## AgNbO3/KAsO3, coherently strained to (001)-oriented SrZr0.75Sn0.25O3
an ML model of a dielectric-dependent hybrid + SOC results
remark: this method failed a lab check
electron barrier from AgNbO3 into KAsO3: -1.39 eV

## PbZrxHf1−xO3 (x = 0.5)/PbHfO3, coherently strained to (001)-oriented KNbO3
an ML model of a dielectric-dependent hybrid + SOC results
remark: this method failed a lab check
electron barrier from PbZr0.5Hf0.5O3 into PbHfO3: -0.04 eV

## β-Al0.25In0.25Ga1.5O3/β-(AlxGa1−x)2O3 (x = 0.75), coherently strained to (−201)-oriented β-AlIn0.25Ga0.75O3
an ML model of a dielectric-dependent hybrid + SOC results
remark: this method failed a lab check
electron barrier from β-Al0.25In0.25Ga1.5O3 into β-Al1.5Ga0.5O3: 1.10 eV

## Sr0.5Pb0.5Ti0.75Ge0.25O3/NaSbO3, coherently strained to (001)-oriented KTaO3
an ML model of a dielectric-dependent hybrid + SOC results
remark: this method failed a lab check
electron barrier from Sr0.5Pb0.5Ti0.75Ge0.25O3 into NaSbO3: -1.49 eV

## β-AlInxGa1−xO3 (x = 0.5)/β-(InxGa1−x)2O3 (x = 0.125), coherently strained to (001)-oriented β-AlIn0.5Ga0.5O3
an ML model of a dielectric-dependent hybrid + SOC results
remark: this method failed a lab check
electron barrier from β-AlIn0.5Ga0.5O3 into β-In0.25Ga1.75O3: -0.29 eV

## PbTiO3/SrSnxTi1−xO3 (x = 0.25), coherently strained to (001)-oriented SrTiO3
an ML model of a dielectric-dependent hybrid + SOC results
remark: this method failed a lab check
electron barrier from PbTiO3 into SrSn0.25Ti0.75O3: 0.18 eV

## PbTiO3/BaxCa1−xTiO3 (x = 0.5), coherently strained to (001)-oriented Y0.5Bi0.5ScO3
an ML model of a dielectric-dependent hybrid + SOC results
remark: this method failed a lab check
electron barrier from PbTiO3 into Ba0.5Ca0.5TiO3: 0.03 eV

## Y0.5Bi0.5Al0.5Lu0.5O3/Sr0.5Pb0.5Hf0.5Ti0.5O3, coherently strained to (001)-oriented SrTiO3
an ML model of a dielectric-dependent hybrid + SOC results
remark: this method failed a lab check
electron barrier from Y0.5Bi0.5Al0.5Lu0.5O3 into Sr0.5Pb0.5Hf0.5Ti0.5O3: -0.87 eV

## NaTaO3/CaHfxSn1−xO3 (x = 0.25), coherently strained to (001)-oriented KTaO3
an ML model of a dielectric-dependent hybrid + SOC results
remark: this method failed a lab check
electron barrier from NaTaO3 into CaHf0.25Sn0.75O3: 0.95 eV

## BaxSr1−xZrO3 (x = 0.5)/KNbO3, coherently strained to (001)-oriented CaZrO3
an ML model of a dielectric-dependent hybrid + SOC results
remark: this method failed a lab check
electron barrier from Ba0.5Sr0.5ZrO3 into KNbO3: -2.19 eV

## SrZrxSn1−xO3 (x = 0.25)/K0.5Ag0.5Nb0.25Sb0.75O3, coherently strained to (001)-oriented LaScO3
an ML model of a dielectric-dependent hybrid + SOC results
remark: this method failed a lab check
electron barrier from SrZr0.25Sn0.75O3 into K0.5Ag0.5Nb0.25Sb0.75O3: -2.24 eV

## KxNa1−xTaO3 (x = 0.5)/KTaO3, coherently strained to (001)-oriented SrHfO3
an ML model of a dielectric-dependent hybrid + SOC results
remark: this method failed a lab check
electron barrier from K0.5Na0.5TaO3 into KTaO3: -0.07 eV

## BaSnO3/KTaO3 on Ba0.5Pb0.5HfO3(001)
an ML model of a dielectric-dependent hybrid + SOC results
remark: this method failed a lab check
electron barrier from BaSnO3 into KTaO3: 0.82 eV

## BaHf0.75Ge0.25O3/Ba0.5Sr0.5HfO3 on Ba0.5Pb0.5Hf0.75Ti0.25O3(001)
an ML model of a dielectric-dependent hybrid + SOC results
remark: this method failed a lab check
electron barrier from BaHf0.75Ge0.25O3 into Ba0.5Sr0.5HfO3: 0.00 eV

## LaScxIn1−xO3 (x = 0.5)/BaxPb1−xSnO3 (x = 0.5), coherently strained to (001)-oriented Sr0.5Pb0.5Zr0.5Ti0.5O3
an ML model of a dielectric-dependent hybrid + SOC results
remark: this method failed a lab check
electron barrier from LaSc0.5In0.5O3 into Ba0.5Pb0.5SnO3: -3.43 eV

## LaScO3/LaxY1−xScO3 (x = 0.5), coherently strained to (001)-oriented KTaO3
an ML model of a dielectric-dependent hybrid + SOC results
remark: this method failed a lab check
electron barrier from LaScO3 into La0.5Y0.5ScO3: 0.09 eV

## Ba0.5Ca0.5Hf0.25Sn0.75O3/SrxCa1−xHfO3 (x = 0.5), coherently strained to (001)-oriented SrTiO3
an ML model of a dielectric-dependent hybrid + SOC results
remark: this method failed a lab check
electron barrier from Ba0.5Ca0.5Hf0.25Sn0.75O3 into Sr0.5Ca0.5HfO3: 1.38 eV

## KTaO3/LaAl0.25Sc0.75O3 on GdScO3(001)
an ML model of a dielectric-dependent hybrid + SOC results
remark: this method failed a lab check
electron barrier from KTaO3 into LaAl0.25Sc0.75O3: 2.69 eV

## AgTaO3/LaxY1−xLuO3 (x = 0.5), coherently strained to (001)-oriented YScO3
an ML model of a dielectric-dependent hybrid + SOC results
remark: this method failed a lab check
electron barrier from AgTaO3 into La0.5Y0.5LuO3: 3.22 eV

## PbHfxSn1−xO3 (x = 0.75)/Ba0.5Pb0.5Sn0.5Ti0.5O3, coherently strained to (001)-oriented LaScO3
an ML model of a dielectric-dependent hybrid + SOC results
remark: this method failed a lab check
electron barrier from PbHf0.75Sn0.25O3 into Ba0.5Pb0.5Sn0.5Ti0.5O3: 0.17 eV

## BaZrO3/Ba0.5Ca0.5Zr0.25Hf0.75O3, coherently strained to (001)-oriented KTaO3
an ML model of a dielectric-dependent hybrid + SOC results
remark: this method failed a lab check
electron barrier from BaZrO3 into Ba0.5Ca0.5Zr0.25Hf0.75O3: 0.59 eV

## PbTiO3/Ba0.5Ca0.5Hf0.25Sn0.75O3, coherently strained to (001)-oriented Ba0.5Sr0.5TiO3
an ML model of a dielectric-dependent hybrid + SOC results
remark: this method failed a lab check
electron barrier from PbTiO3 into Ba0.5Ca0.5Hf0.25Sn0.75O3: 1.20 eV

## CaZrO3/AgTaxNb1−xO3 (x = 0.5), coherently strained to (001)-oriented SrZr0.25Sn0.75O3
an ML model of a dielectric-dependent hybrid + SOC results
remark: this method failed a lab check
electron barrier from CaZrO3 into AgTa0.5Nb0.5O3: -2.32 eV

## SrxPb1−xHfO3 (x = 0.5)/RbTaO3, coherently strained to (001)-oriented BaSn0.5Ge0.5O3
an ML model of a dielectric-dependent hybrid + SOC results
remark: this method failed a lab check
electron barrier from Sr0.5Pb0.5HfO3 into RbTaO3: -1.27 eV

## β-(AlxGa1−x)2O3 (x = 0.75)/β-(InxGa1−x)2O3 (x = 0.125), coherently strained to (010)-oriented β-Al0.25Ga1.75O3
an ML model of a dielectric-dependent hybrid + SOC results
remark: this method failed a lab check
electron barrier from β-Al1.5Ga0.5O3 into β-In0.25Ga1.75O3: -1.74 eV

## SrxPb1−xHfO3 (x = 0.5)/LaScO3, coherently strained to (001)-oriented LaAlO3
an ML model of a dielectric-dependent hybrid + SOC results
remark: this method failed a lab check
electron barrier from Sr0.5Pb0.5HfO3 into LaScO3: 1.48 eV

## NaSbO3/CaSnxTi1−xO3 (x = 0.25), coherently strained to (001)-oriented KNbO3
an ML model of a dielectric-dependent hybrid + SOC results
remark: this method failed a lab check
electron barrier from NaSbO3 into CaSn0.25Ti0.75O3: 1.72 eV

## β-(InxGa1−x)2O3 (x = 0.25)/β-AlInxGa1−xO3 (x = 0.5), coherently strained to (010)-oriented β-Ga2O3
an ML model of a dielectric-dependent hybrid + SOC results
remark: this method failed a lab check
electron barrier from β-In0.5Ga1.5O3 into β-AlIn0.5Ga0.5O3: 0.54 eV

## β-(AlxGa1−x)2O3 (x = 0.375)/β-(InxGa1−x)2O3 (x = 0.125), coherently strained to (010)-oriented β-AlIn0.5Ga0.5O3
an ML model of a dielectric-dependent hybrid + SOC results
remark: this method failed a lab check
electron barrier from β-Al0.75Ga1.25O3 into β-In0.25Ga1.75O3: -0.93 eV

## K0.5Ag0.5Nb0.75Sb0.25O3/KxNa1−xSbO3 (x = 0.5), coherently strained to (001)-oriented CaSnO3
an ML model of a dielectric-dependent hybrid + SOC results
remark: this method failed a lab check
electron barrier from K0.5Ag0.5Nb0.75Sb0.25O3 into K0.5Na0.5SbO3: -1.20 eV

## BaTiO3/LaScO3, coherently strained to (001)-oriented LaInO3
an ML model of a dielectric-dependent hybrid + SOC results
remark: this method failed a lab check
electron barrier from BaTiO3 into LaScO3: 2.75 eV

## KTaO3/SrSnO3 on KNbO3(001)
an ML model of a dielectric-dependent hybrid + SOC results
remark: this method failed a lab check
electron barrier from KTaO3 into SrSnO3: 0.30 eV